Estimated by a model fitted to DFT

Within estimated HSE06, an yttrium substitutional on silicon paired with sodium at an interstitial site in low quartz (SiO2) is found to have a pair binding energy for neutral pair from neutral constituents (> 0 is attractive) of 6.87 eV. Within ML-predicted HSE06, a vacancy of Hf next to interstitial N in monoclinic HfO2 [P21/c] (remark: shallow levels aren't counted) is found to have an E(2−/−) - E_VBM of 2.12 eV. Interstitial iron diffusion in Al2O3 [R-3c] (corundum, q = 0) was studied in estimated r2SCAN, where its migration barrier equals 2.16 eV. Au on C's site next to Ti on Si's site in 4H-SiC [P63mc] was studied in surrogate HSE06, where its pair binding energy for (Au_C–Ti_Si)′ formed from Au_C′ + Ti_Si^{×} (> 0 is attractive) equals 1.21 eV. Diffusion of the F_As-V_As complex in GaAs (q = -1) was studied in ML-estimated r2SCAN, where its migration barrier equals 2.58 eV. Within estimated HSE06, a tantalum substitutional on indium paired with the indium vacancy in bixbyite In2O3 is found to have a pair binding energy for neutral pair from neutral constituents (> 0 is attractive) of 3.04 eV. Cr migration by the interstitial mechanism in BN [P63/mmc] (hexagonal, charge 0) was studied in ML-predicted r2SCAN, where its migration barrier equals 0.23 eV. A beryllium substitutional on zirconium paired with sodium at an interstitial site in monoclinic ZrO2 was studied in ML-HSE06 (remark: shallow levels aren't counted), where its E_CBM - E(+/2+) equals 4.67 eV. A gallium substitutional on zirconium paired with a tantalum substitutional on hafnium in ordered Hf0.5Zr0.5O2 [Pc] (alloy with ordered site occupancy) was studied in surrogate HSE06, where its pair binding energy for EF at midgap (> 0 is attractive) equals 0.36 eV. B on Ga's site next to interstitial C in β-Ga2O3 [C2/m] was studied in ML-predicted HSE06, where its pair binding energy for (B_Ga–C_i)^{•••} formed from B_Ga^{•} + C_i^{••} (> 0 is attractive) equals 1.32 eV. Within surrogate HSE06, S on N's site next to a vacancy of N in wurtzite GaN [P63mc] (remark: shallow levels aren't counted) is found to have an E(+/2+) - E_VBM of 2.43 eV. An aluminum substitutional on germanium paired with a sulfur substitutional on oxygen in rutile GeO2 was studied in ML-predicted HSE06 (remark: shallow levels aren't counted), where its E_CBM - E(−/0) equals 2.3 eV. Ca on W's site next to Mo on W's site in 2H-WSe2 [P63/mmc] was studied in surrogate HSE06, where its pair binding energy for neutral pair from neutral constituents (> 0 is attractive) equals 0.1 eV. Substitutional arsenic paired with substitutional boron in Si was studied in surrogate HSE06, where its pair binding energy for neutral pair from neutral constituents (> 0 is attractive) equals 1.51 eV. Within ML-estimated HSE06, nickel at an interstitial site paired with a titanium self-interstitial in rutile TiO2 [P42/mnm] (remark: shallow levels aren't counted) is found to have an E(5+/6+) - E_VBM of 1.63 eV. Within ML-HSE06, Al on C's site next to interstitial O in C [Fd-3m] is found to have a pair binding energy for (Al_C–O_i)^{•} formed from Al_C^{•} + O_i^{×} (> 0 is attractive) of 3.23 eV.